Approximate values: calculated results with some random noise added.

Evaluating the segregation energy (from the interior of In0.5Al0.5P) for the hydrogen interstitial at the interface between In<sub>0.5</sub>Al<sub>0.5</sub>P and the In<sub>0.5</sub>Ga<sub>0.5</sub>P(001) substrate (1.55×10¹⁴/cm²) with approximate r2SCAN gives -0.11 eV.
Our approximate HSE06 estimate of the binding energy (positive if they attract) (La_Hf(-1) + P_Si(-1) → La_Hf–P_Si(-2)) for phosphorus incorporated on the silicon sublattice paired with lanthanum incorporated on the hafnium sublattice in zircon-type hafnium silicate is 0.6 eV.
Question: For W alloyed with Ta (T = 650 K), what is the segregation energy at the deepest site in approximate r2SCAN? Answer: -0.32 eV.
When a hydrogen interstitial defect paired with a zirconium monovacancy in monoclinic zirconia (remark: the host may rearrange around v_Zr–H_i(0); the host may rearrange around v_Zr(0); v_Zr can rearrange into a lower defect) is treated with approximate HSE06, the binding energy (positive if they attract) (between neutral defects) is about 4.18 eV.
The approximate HSE06 value of the energy relative to the main interface site (in place of N, in the fourth atomic layer of GaN) for S substituting for N at the AlN/GaN(0001) heterointerface (2.85×10¹⁴/cm²) is about -0.04 eV.
As for Fe migration by the interstitial mechanism in GaSb (F-43m, zinc-blende, charge +1, unpaired electrons: 3) (remark: The search reached its limit of time before it had tried every likely hop, so a lower path is likelier than usual; The lowest form's or the saddle's largest moves, in the smaller cell and then in HSE06, add up to over 0.8 Å, so HSE06's value is less sure), the migration barrier (in all three dimensions) with approximate r2SCAN comes out at about 0.31 eV.
Result for N-terminated diamond(100) with a tin overlayer (remark: this method failed its lab check), approximate r2SCAN with HSE06 band edges level, electron barrier: 3.48 eV.
